Estimated by a model fitted to DFT

When a Pt_Si substitution next to a C atom at an interstitial site in 4H-SiC (P63mc) is calculated with ML-HSE06 (remark: shallow levels aren't counted), the transition level above valence band (+1/0) is 1.01 eV.